Estimates from a network trained on simulations for real and hypothetical materials (not first-principles results)

ML-r2SCAN+rVV10 run on Be4Ga2P6Si9Te3 (P-4m2), neutral Si vacancy, Si-rich conditions finished: E_form = 2.13 eV
ML-r2SCAN run on Pd4AgAu3 (P2/m) finished: estimated band gap = 0.00 eV
an ML model of a learned potential run on a-GeTeSe (atomic ratio Ge:Te:Se = 44:17:39) finished: ρ = 4.80 g/cm³
ML-r2SCAN run on Au2BaIn3(010) (C2/m) finished: surface energy σ = 0.67 J/m²
ML-r2SCAN run on Mn2Pd8Sc (C2/m) finished: ΔHf = -0.53 eV atom⁻¹
ML-r2SCAN run on MgMn5S6 (C2/m) finished: K0 = 82 GPa
ML-HSEsol run on Cl32CuMg4Tl23 (Cmmm) finished: ΔHf = -1.23 eV atom⁻¹
ML-PBEsol run on MnN2Sm2 (I4/mmm) finished: K0 = 144 GPa
ML-r2SCAN and r2SCAN+rVV10 run on PC4N3 (Ima2) finished: static relative permittivity = 3.90
ML-HSE06 run on AcK2LaO4 (P2/m), La vacancy (remark: further charges may be stable) finished: transition level ε(−1/0) measured from the VBM = 0.99 eV
ML-r2SCAN+rVV10 run on CaNb2O4(011) [Pbcm] with a TiW(100) [Fd-3m] [bcc (100)] overlayer (remark: this method failed a lab check) finished: interfacial work of separation = 2.34 J/m²
ML-HSE06 run on LaGdHf2O7 (Imma) finished: estimated band gap = 5.58 eV
ML-r2SCAN with HSE06 band edges run on Be3CoSe4 (P-43m), Se vacancy, Δμ at the growth limit of lowest defect ΔHf (remark: further charges may be stable) finished: formation energy with the Fermi level at midgap = 3.26 eV
ML-HSE06 + spin-orbit coupling run on GaAs/Cd0.125Zn0.875Se heterojunction grown on GaAs(001) (remark: this method failed a lab check) finished: conduction band offset Ec(second layer) − Ec(first layer) = -0.02 eV
ML-r2SCAN+rVV10 with HSE06 band edges run on GeTe(100) [Fm-3m]/Al2O3(0001) [R-3c] heterostructure finished: valence band offset Ev(film) − Ev(substrate) = 3.39 eV
ML-r2SCAN run on As26Bi3Cs21Ga26Si3 (P2_12_12_1) finished: estimated band gap = 1.00 eV